| compound | method | shortest interfacial contact distance [Å] |
|---|---|---|
| triclinic HfZrO4 (001) [baddeleyite (001)]/trigonal TiS2 (0001) interface | ML-r2SCAN+rVV10 | 2.6 |
| orthorhombic PtGe (011)/cubic GaAs (110) interface | ML-r2SCAN+rVV10 | 2.4 |
| hexagonal WC (11-20)/cubic ThO2 (110) interface | ML-r2SCAN+rVV10 | 2.0 |
| Pm-3m LaCd(100) on P21 HfZrO4(001) [ferroelectric hafnia (100)] | ML-r2SCAN+rVV10 | 2.4 |
| orthorhombic TlI (001)/cubic LuIr2 (100) interface | ML-r2SCAN+rVV10 | 2.7 |
| cubic TbZn (110)/tetragonal SnF4 (001) interface | ML-r2SCAN+rVV10 | 2.1 |
| cubic HoAuSn (100)/monoclinic Bi2Se3O10 (100) interface | ML-r2SCAN+rVV10 | 2.1 |
| cubic BaTe (100)/trigonal Nd2O2Se (01-11) interface | ML-r2SCAN+rVV10 | 2.7 |
| cubic Rb3AuO (110)/orthorhombic Sb2Se3 (100) interface | ML-r2SCAN+rVV10 | 3.2 |
| tetragonal CdAs2 (110)/orthorhombic Ca2GeO4 (100) interface | ML-r2SCAN+rVV10 | 2.2 |
| TiO2 (101) [P42/mnm]/tetragonal Bi2MgO6 (101) interface | ML-r2SCAN+rVV10 | 1.9 |
| tetragonal SnO2 (100)/cubic NdHg (110) interface | ML-r2SCAN+rVV10 | 2.2 |
| Fm-3m NaBr(100) on Pnma GdScO3(110) | ML-r2SCAN+rVV10 | 2.3 |
| hexagonal ZrB2 (0001)/cubic GaSb (110) interface, coincidence cell 3 | ML-r2SCAN+rVV10 | 2.7 |
| Pm-3m SrMnO3(100) on I4/mmm XeF2(101) | ML-r2SCAN+rVV10 | 2.0 |
| monoclinic Al2O3 (100)/monoclinic Ta2O5 (100) interface | ML-r2SCAN+rVV10 | 1.9 |
| orthorhombic AuSn4 (110)/tetragonal CuGaS2 (110) interface | ML-r2SCAN+rVV10 | 2.5 |
| cubic BeSe (110)/orthorhombic GdAlO3 (100) interface | ML-r2SCAN+rVV10 | 1.6 |
| hexagonal LaSeF (0001)/cubic Co (110) interface | ML-r2SCAN+rVV10 | 2.2 |
| tetragonal In (001)/rhombohedral NaHF2 (11-20) interface | ML-r2SCAN+rVV10 | 2.8 |
| tetragonal ZrSiO4 (100)/cubic TbZn (100) interface, coincidence cell 3 | ML-r2SCAN+rVV10 | 2.3 |
| cubic Na2Te (110)/cubic Al (100) interface, coincidence cell 4 | ML-r2SCAN+rVV10 | 2.8 |
| hexagonal InN (11-20)/hexagonal MnSb (10-10) interface | ML-r2SCAN+rVV10 | 1.9 |
| P6/mmm ScB2(0001) on P63mc InN(10-10) | ML-r2SCAN+rVV10 | 1.9 |